Rough figures, taken from calculations and perturbed at random

| crystal | space group | case | theory | remark | result |
|---|---|---|---|---|---|
| monoclinic HfO2 | P21/c | Al on Hf's site next to Ba on Hf's site | approximate HSE | the host may rearrange around Al_Hf–Ba_Hf(0); the host may rearrange around Al_Hf(+1); the host may rearrange around Ba_Hf(+1); a lower state of Ba_Hf(+1) may be missing | binding energy (positive if they attract) (Fermi level at the host's own trapped hole's level) 0.9 eV |
| 4H-SiC | - | defect pair of vanadium replacing Si and a Si-site vacancy | approximate HSE | vanadium_Si–v_Si(0) can rearrange into a lower defect; vanadium_Si–v_Si can rearrange into a lower defect; v_Si can rearrange into a lower defect | binding energy (positive if they attract) (between neutral defects) 1.08 eV |
| wurtzite GaN | P63mc, hexagonal | As–C complex (As_N–C_Ga) | approximate HSE | As_N–C_Ga(+5) may not be converged; As_N–C_Ga can rearrange into a lower defect | binding energy (positive if they attract) (As_N(+1) + C_Ga(+2) + 2 h⁺ → As_N–C_Ga(+5)) 1.73 eV |
| monoclinic ZrHfO4 | Pc, monoclinic | Y–H complex (Y_Hf–H_i), alloy in an ordered configuration | approximate HSE | - | binding energy (positive if they attract) (Y_Hf(-1) + H_i(+1) → Y_Hf–H_i(0)) -0.04 eV |